These calculated values have been blurred a little, so none is exact.

The approximate DFT-HSE06 result for the (2−/0) level relative to the valence band maximum of Sn on Hf's site next to Sr on Hf's site in monoclinic HfO2 (P21/c) (remark: the host may rearrange around Sn_Hf–Sr_Hf(0)) is about 1.5 eV.
Density functional theory with approximate DFT-HSE06 puts the (2−/−) level relative to the valence band maximum for a nearest-neighbor S_{P}–V_{P} pair in GaP (remark: S_P–v_P(-1) can rearrange into a lower defect; the host may rearrange around S_P–v_P(-1); S_P–v_P(-2) can rearrange into a lower defect; S_P–v_P can rearrange into a lower defect) at 2.09 eV.
For a nearest-neighbor La_{Zr}–N_{O} pair in baddeleyite (ZrO2), the (+/3+) level relative to the valence band maximum at the approximate PBE0 level of theory is about 1.4 eV.
Checked the approximate DFT-HSE06 (0/+) level relative to the valence band maximum for a C_{N} center in beta-Si3N4 (No. 176) and got about 1.52 eV.
Modelling a nearest-neighbor Cl_{O}–H_{i} pair in monoclinic ZrO2 with approximate DFT-r2SCAN, one finds that the (2+/4+) level relative to the valence band maximum is about -0.03 eV.
The value we adopt for the approximate DFT-r2SCAN (+/2+) level relative to the valence band maximum of a nearest-neighbor Cu_{Zn}–Si_{Zn} pair in ZnO is 1.17 eV.
The approximate DFT-HSE06 (0/+) level relative to the valence band maximum for a nearest-neighbor Al_{Si}–K_{i} pair in alpha-quartz SiO2 is about 0.9 eV.
[approximate DFT-HSE06] The (−/0) level relative to the valence band maximum for Hf on Al's site next to Y on Al's site in wurtzite AlN (P63mc) is 4.73 eV.
In approximate DFT-HSE06, the (0/2+) level relative to the valence band maximum associated with S on As's site next to S on As's site in zinc-blende GaAs (F-43m) (remark: the host may rearrange around S_As–S_As(0)) is 0.86 eV.
Within the approximate DFT-r2SCAN approximation, the (+/3+) level relative to the valence band maximum for C on O's site next to F on O's site in alpha-quartz SiO2 (P3221) (remark: the host may rearrange around C_O–F_O(+3); C_O–F_O(+3) may not be converged; C_O–F_O(+1) has rearranged away from the named sites) takes the value 0.03 eV.
Density functional theory with approximate DFT-HSE06 puts the (−/0) level relative to the valence band maximum for a nearest-neighbor C_{N}–Y_{Al} pair in AlN at 2.40 eV.
With approximate DFT-r2SCAN, the (3−/2−) level relative to the valence band maximum for a nearest-neighbor W_{Hf}–H_{i} pair in monoclinic HfO2 (No. 14) (remark: some electrons of W_Hf–H_i(-2) may be the host's own; some electrons of W_Hf–H_i(-3) may be the host's own) is about 3.9 eV.
The approximate DFT-r2SCAN data give the (0/+) level relative to the valence band maximum for As on C's site next to interstitial C in C (Fd-3m) as about 0.5 eV.
